Calculated results with some random noise added

approximate HSE06 predicts that the (Ca_Zr + Ta_Zr) complex in monoclinic zirconia [P2_1/c] (remark: the host may rearrange around Ca_Zr–Ta_Zr(+1)) has a transition level above valence band (+1/-1) of 0.91 eV. approximate HSE06 gives the (O_C + H_i) complex in 3C-silicon carbide [F-43m] a binding energy (positive if they attract) (O_C(+2) + H_i(+1) → O_C–H_i(+3)) of -0.7 eV.